Throughout this document, values are a machine-learned model's estimates of what the named functional would produce, not calculations or measurements. Some random noise has been added.

[ML-HSE06] The pairing energy for neutral defects (energy cost of separating the pair) for a defect pair of a Be vacancy defect and a Sr atom occupying a Be lattice site in wurtzite beryllia is 1.92 eV.
For a Bᵢ-Al_La pair in A-La₂O₃, the binding energy of the complex (neutral defects, energy cost of separating the pair) at the ML-HSE06 level of theory is 2.2 eV.
ML-HSE06 predicts the binding energy Eb for neutral pair from neutral constituents (energy cost of separating the pair) for a Na–N defect pair (Na_Zr–N_i) in ordered Hf0.5Zr0.5O2 (Pc, atomically ordered alloy) to be 3.3 eV.
Density functional theory with ML-HSE06 puts the E_bind (neutral defects, positive if bound) for Co at the Zn position next to Ca at the Zn position (Co_Zn–Ca_Zn) in cubic ZnS at 0.58 eV.
Our ML-HSE06 estimate of the association energy for neutral defects (positive means attraction) for the Ta_Ga-Cr_Zn complex in IGZO (InGaZnO₄) (P2/m, ordered alloy structure) is -0.3 eV.
For the association energy (positive if bound) for neutral pair from neutral constituents for the (Ca_Sc–As_Sc) defect complex in cubic scandium oxide (Ia3̄), the ML-HSE06 value is about 5.1 eV.
Going by ML-HSE06, the binding energy of the complex for neutral defects (positive = bound) for Zn on Ga's site next to interstitial Ti in zinc-blende GaP (F-43m) should be 2.46 eV.
The E_b (positive = bound) for neutral defects for a nearest-neighbor C_Zn–Fe_i pair in wurtzite zinc oxide, according to ML-HSE06, is about 3.0 eV.
Going by ML-HSE06, the association energy (energy cost of separating the pair) for neutral defects for the (S_i + Ag_Al) complex in rhombohedral AlLaO3 (R-3c) should be 1.1 eV.
If you need the binding energy (positive if they attract) (between neutral defects) for O-site N paired with Fe in an interstitial position in anatase titanium dioxide (I4_1/amd), ML-HSE06 gives about 2.75 eV.
The Eb (energy released on pairing) for neutral defects that ML-HSE06 assigns to the Znᵢ-Hfᵢ associate in cubic Sc₂O₃ (Ia3̄, #206) is about 0.2 eV.
This section concerns the Nbᵢ–O_Te complex in zinc-blende CdTe (F4̄3m, no. 216), whose binding energy (positive if they attract) (between neutral defects) in ML-HSE06 is about 2.3 eV.
Note that the ML-HSE06 binding energy Eb (isolated defects minus complex) for neutral pair from neutral constituents for Nb in an interstitial position adjacent to Cr in an interstitial position in rutile germanium oxide is 0.4 eV.
At the ML-HSE06 level, the pair dissociation energy (energy needed to split the neutral pair into isolated neutral defects) for N substituting for S in the first coordination shell of an added Fe atom on top of the layer in single-layer molybdenum disulfide is 2.5 eV.
